Estimated by a model fitted to DFT

1. AlInN2(010) [wurtzite (10-10)]/BaO(100) junction: estimated r²SCAN+rVV10 work of interfacial separation 1.11 J m-2
2. Gd2BiO2(001)/Ta2GaC(0001) junction: estimated r²SCAN+rVV10 work of interfacial separation 3.29 J m-2
3. RbErO2(0001)/cubic CdS(110) junction: estimated r²SCAN+rVV10 work of interfacial separation 0.3 J m-2
4. AuZn(100)/Nb5Se4(100) junction: estimated r²SCAN+rVV10 work of interfacial separation 0.89 J m-2
5. NiAs(10-11)/Cu(110) junction: estimated r²SCAN+rVV10 work of interfacial separation 2.74 J m-2
6. Pd4Se(001)/HfW2(110) junction: estimated r²SCAN+rVV10 work of interfacial separation 5.5 J m-2
7. P-6m2 WN(0001) on P63/mmc CuS(0001): estimated r²SCAN+rVV10 work of interfacial separation 3.21 J m-2
8. Zr2Ni(211)/HfN(100) junction: estimated r²SCAN+rVV10 work of interfacial separation 2.8 J m-2
9. Y2Si2O7(110) covered by K(110): estimated r²SCAN+rVV10 (remark: this method failed a lab check: a work of adhesion's change between two substrates) work of separation (WoS) 0.53 J m-2
10. P6/mmm MgB2(10-10) on P-31m CdAs2O6(10-11): estimated r²SCAN+rVV10 (remark: this method failed a lab check: work of separation) work of interfacial separation 2.63 J m-2
11. VTc(100)/Ti5Si4(101) junction: estimated r²SCAN+rVV10 work of interfacial separation 5.24 J m-2
12. I-4 ZnIn2Te4(100) on P213 FeSi(100): estimated r²SCAN+rVV10 work of interfacial separation 1.08 J m-2
13. PdSb2(110)/HgPo(100) junction: estimated r²SCAN+rVV10 work of interfacial separation 0.98 J m-2
14. WC(11-20)/Ba5Nb4O15(0001) junction: estimated r²SCAN+rVV10 (remark: this method failed a lab check: work of separation) work of interfacial separation 1.97 J m-2
15. MoP(10-10)/Mo3Ge(100) junction: estimated r²SCAN+rVV10 work of interfacial separation 3.69 J m-2
16. Nb2B3(010)/TaB2(10-12) junction: estimated r²SCAN+rVV10 work of interfacial separation 5.35 J m-2
17. Al(111)/CaCO3(21-34) junction: estimated r²SCAN+rVV10 (remark: this method failed a lab check: work of separation) work of interfacial separation 0.51 J m-2
18. Fm-3m Al(110) on P6/mmm YB2(11-20): estimated r²SCAN+rVV10 work of interfacial separation 2.97 J m-2
19. Tm(10-11)/Mo3Ge(111) junction: estimated r²SCAN+rVV10 work of interfacial separation 3.74 J m-2
20. Pm-3m YMg(110) on R-3m MgB9N(0001): estimated r²SCAN+rVV10 (remark: this method failed a lab check: work of separation) work of interfacial separation 2.04 J m-2
21. hexagonal Co(0001)/BaTe3(101) junction: estimated r²SCAN+rVV10 (remark: this method failed a lab check: work of separation) work of interfacial separation 1.75 J m-2
22. Fd-3m Bi2Ir2O7(110) on Fm-3m KI(110): estimated r²SCAN+rVV10 (remark: this method failed a lab check: work of separation) work of interfacial separation 0.7 J m-2
23. Fm-3m Ag(100) on Pm-3m VTc(100): estimated r²SCAN+rVV10 work of interfacial separation 3.65 J m-2
24. Nb5N6(0001)/AlTi4N3(0001) junction: estimated r²SCAN+rVV10 work of interfacial separation 2.39 J m-2
25. ScGe2(021)/Au(110) junction: estimated r²SCAN+rVV10 work of interfacial separation 2.35 J m-2
26. ZrPtGe(001)/TbPO4(100) junction: estimated r²SCAN+rVV10 (remark: this method failed a lab check: work of separation) work of interfacial separation 0.93 J m-2
27. Nb5N6(10-10)/Nb2Se3(10-1) junction: estimated r²SCAN+rVV10 work of interfacial separation 1.63 J m-2
28. Pm-3m NiAl(110) on P4/mmm MnAl(001): estimated r²SCAN+rVV10 work of interfacial separation 3.44 J m-2
29. CaTi2O4(021)/MgF2(101) junction: estimated r²SCAN+rVV10 (remark: this method failed a lab check: work of separation) work of interfacial separation 1.07 J m-2
30. LaPO4(010) covered by Li(110): estimated r²SCAN+rVV10 (remark: this method failed a lab check: a work of adhesion's change between two substrates) work of separation (WoS) 0.81 J m-2
31. SnWO4(010)/YCrO3(001) junction: estimated r²SCAN+rVV10 work of interfacial separation 0.73 J m-2
32. Pm-3m LaCd(111) on Fm-3m Co(110): estimated r²SCAN+rVV10 work of interfacial separation 3.01 J m-2